Neural-network predictions for known or invented materials (not first-principles results).

Calculations on Ca1 Mg2 Se3 (space group Immm) (calculated at 300 K) with ML-r2SCAN+rVV10 yield an isotopically pure κ$_{ph}$ of 4.1 W/mK. With ML-r2SCAN, we obtain for Mg2 O6 Rb2 Te1 (space group C2/m) (calculated at 300 K) an isotopically pure κ$_{ph}$ of 5.8 W/mK. With ML-r2SCAN, we obtain for Ca1 La2 N6 Ta2 (space group I4/mmm) (calculated at 300 K) an isotopically pure κ$_{ph}$ of 5.4 W/mK. Calculations on Bi1 O6 Ra2 Ta1 (space group C2/m) (calculated at 300 K) with ML-r2SCAN yield an isotopically pure κ$_{ph}$ of 1.53 W/mK. Calculations on Ga1 In1 Sn1 Te1 (space group Cc) with ML-r2SCAN+rVV10 yield an isotopically pure average lattice thermal conductivity at room temperature (r2SCAN, BTE) of 4.8 W/mK. With ML-r2SCAN+U, we obtain for Co1 O6 Sn1 Y2 (space group P2$_{1}$/c) (calculated at 300 K) an isotopically pure κ$_{ph}$ of 4.3 W/mK. Calculations on GdYO3 (space group P63cm) (at 300 K) with ML-r2SCAN yield an isotopically pure κ$_{ph}$ of 11.1 W/mK. Calculations on MgBaTe2 (space group R3m) with ML-r2SCAN yield an isotopically pure average lattice thermal conductivity at room temperature (r2SCAN, BTE) of 2.40 W/mK. With ML-r2SCAN, we obtain for H6 K1 Nb2 O12 P2 Rb1 (space group R3c) (calculated at 300 K) an isotopically pure κ$_{ph}$ of 1.08 W/mK. Calculations on Ca5 O24 Pb3 Ti8 (space group R3) with ML-r2SCAN yield an isotopically pure average lattice thermal conductivity at room temperature (r2SCAN, BTE) of 1.92 W/mK. With ML-r2SCAN+rVV10, we obtain for LiSi2As3 (space group Cmc21) (at 300 K) an isotopically pure κ$_{ph}$ of 14.3 W/mK. Calculations on B15 K7 O30 Sr1 Y2 (space group R32) (calculated at 300 K) with ML-r2SCAN yield an isotopically pure κ$_{ph}$ of 0.86 W/mK. Calculations on Cd2 O2 S1 Zn1 (space group Cmc2$_{1}$) with ML-r2SCAN+rVV10 yield an isotopically pure average lattice thermal conductivity at room temperature (r2SCAN, BTE) of 5.8 W/mK. With ML-r2SCAN, we obtain for As1 Ru1 Te1 (space group P2$_{1}$/c) (calculated at 300 K) an isotopically pure κ$_{ph}$ of 22.5 W/mK. With ML-r2SCAN, we obtain for LiTl6AgS4 (space group I41/amd) an isotopically pure average lattice thermal conductivity at room temperature (r2SCAN, BTE) of 0.42 W/mK. With ML-r2SCAN+rVV10, we obtain for Ag3 As2 Li2 Rb1 (space group R$\bar{3}$m) an isotopically pure average lattice thermal conductivity at room temperature (r2SCAN, BTE) of 1.44 W/mK.